{"compound": "amorphous Sn56La44 oxide", "method": "ML-r2SCAN+rVV10", "remark": "a learned potential made the glass", "Young's modulus [GPa]": 98}